Estimated by a model fitted to DFT

When a single Na atom replacing Hf and F substituting for O on neighbouring sites in monoclinic HfO2 is calculated with estimated HSE06, the Fermi-level-dependent binding energy at the conduction band's bottom is 1.21 eV.

We ran ML-estimated HSE06 on a pair made of a substitutional phosphorus atom and a vanadium interstitial in α-germanium and found that its binding energy (positive if they attract) (Fermi level at the conduction band's bottom) is 0.45 eV.

We ran ML-predicted HSE06 on In on Sr's site next to S on O's site in tetragonal SrTiO3 in I4/mcm and found that its energy lowering upon pairing, In_Sr(+1) + S_O(+2) → In_Sr–S_O(+3) is 0.36 eV.

When the Sn_Zr-Mn_i complex in monoclinic ZrO2 in P21/c is calculated with ML-estimated HSE06, the energy released by the reaction Sn_Zr(0) + Mn_i(0) → Sn_Zr–Mn_i(0) is 0.31 eV.

When a complex of a Cr interstitial and a Li interstitial in c-Si is calculated with ML-HSE06, the binding energy (Fermi level at the conduction band's bottom) is 0.34 eV.

We ran estimated HSE06 on Mg substituting for Al immediately neighbouring the Y_Al substitutional defect in rhombohedral perovskite LaAlO3 and found that its binding energy (positive if they attract) (between neutral defects) is 0.19 eV.

We ran surrogate HSE06 on the S_O-V_N pair in orthorhombic Si2N2O and found that its binding energy (positive if they attract) (S_O(0) + v_N(-2) → S_O–v_N(-2)) is 1.02 eV.

When the B_Si-O_Si pair in 4H-SiC is calculated with ML-predicted HSE06, the binding energy (positive if they attract) (B_Si(-1) + O_Si(+1) → B_Si–O_Si(0)) is 0.98 eV.

When S occupying one N site and a single Cl interstitial side by side in wurtzite GaN is calculated with estimated HSE06, the binding energy (Fermi level at the conduction band's bottom) is 0.58 eV.

We ran estimated HSE06 on Ga on In's site next to Zn on Ga's site in InGaZnO4 in P2/m (an ordered alloy) and found that its binding energy (positive if they attract) (between neutral defects) is 0.14 eV.

We ran surrogate HSE06 on a nearest-neighbor pair of Na on the Zn site and La substituting for Zn in wurtzite ZnO and found that its binding energy associated with La_Zn(+1) + Na_Zn(-1) → La_Zn–Na_Zn(0) is 0.49 eV.

We ran ML-HSE06 on C on O's site next to Fe on Ga's site in beta-Ga2O3 in C2/m and found that its energy lowering upon pairing, C_O(0) + Fe_Ga(0) → C_O–Fe_Ga(0) is 0.02 eV.

When a nearest-neighbor pair of S in place of one O atom and substitutional O on the Sc sublattice in bixbyite Sc2O3 is calculated with estimated HSE06, the binding energy of the -5 complex is 1.8 eV.

When the P_O-C_i complex in rutile TiO2 is calculated with estimated HSE06, the pair binding energy at total charge +5 is 0.82 eV.

When a single Fe atom replacing Zr as a nearest neighbour of a single H interstitial in HfZrO4 in Pc (an ordered alloy) is calculated with ML-estimated HSE06, the complex binding energy, Fe_Zr(-1) + H_i(+1) → Fe_Zr–H_i(0) is 0.44 eV.

We ran ML-predicted HSE06 on the Hf_Al-W_Al pair in θ-Al2O3 and found that its binding energy (positive if they attract) (Hf_Al(-1) + W_Al(0) → Hf_Al–W_Al(-1)) is 1.26 eV.